Machine-learning estimates, not calculations

* tetragonal VNi₃(112)/tetragonal dinickel boride (101): ML-predicted r²SCAN+rVV10 ideal work of separation (W_sep) 4.59 J m⁻²
* cubic lanthanum monoselenide (100)/tetragonal thorium oxytelluride (001): ML-predicted r²SCAN+rVV10 (remark: this method failed a lab check: work of separation) ideal work of separation (W_sep) 0.93 J m⁻²
* P4/mmm MnPd(101) on Fm-3m LiF(100): ML-predicted r²SCAN+rVV10 (remark: this method failed a lab check: work of separation) ideal work of separation (W_sep) 0.52 J m⁻²
* rhombohedral PtCoO₂(0001)/rhombohedral antimony triiodide (0001): ML-predicted r²SCAN+rVV10 (remark: this method failed a lab check: work of separation) ideal work of separation (W_sep) 1.77 J m⁻²
* tetragonal Nb₃Si₂(111)/rhombohedral PdCoO₂(0001): ML-predicted r²SCAN+rVV10 ideal work of separation (W_sep) 5.34 J m⁻²
* Fd-3m ZrW2(110) on P63/mmc Sr(0001): ML-predicted r²SCAN+rVV10 ideal work of separation (W_sep) 2.26 J m⁻²
* orthorhombic Ta₅B₆(010)/tetragonal dinickel boride (101): ML-predicted r²SCAN+rVV10 ideal work of separation (W_sep) 5.73 J m⁻²
* orthorhombic Ti₃B₄(001)/cubic Pd₃Sn(110): ML-predicted r²SCAN+rVV10 ideal work of separation (W_sep) 3.76 J m⁻²
* Fm-3m AcH2(111) on Im-3m Li(100): ML-predicted r²SCAN+rVV10 ideal work of separation (W_sep) 0.95 J m⁻²
* orthorhombic vanadium monoboride (010)/tetragonal barium orthostannate (001): ML-predicted r²SCAN+rVV10 (remark: this method failed a lab check: work of separation) ideal work of separation (W_sep) 1.57 J m⁻²
* Fm-3m Pb(100) on F-43m BAs(110): ML-predicted r²SCAN+rVV10 (remark: this method failed a lab check: work of separation) ideal work of separation (W_sep) 0.8 J m⁻²
* Pm-3m ScAl3(100) on I-4 ZnGa2Te4(100): ML-predicted r²SCAN+rVV10 (remark: this method failed a lab check: work of separation) ideal work of separation (W_sep) 0.97 J m⁻²
* I4/mcm CoSn2(101) on I4/mcm Zr2Si(101): ML-predicted r²SCAN+rVV10 ideal work of separation (W_sep) 2.57 J m⁻²
* hexagonal ruthenium(101̄0)/cubic iron rhodium (100): ML-predicted r²SCAN+rVV10 ideal work of separation (W_sep) 4.74 J m⁻²
* cubic PrCd(111)/orthorhombic phosphorus pentoxide (100): ML-predicted r²SCAN+rVV10 (remark: this method failed a lab check: work of separation) ideal work of separation (W_sep) 1.02 J m⁻²
* P63/mmc CuS(0001) on P-3m1 Co2AlSi2(11-20): ML-predicted r²SCAN+rVV10 ideal work of separation (W_sep) 1.65 J m⁻²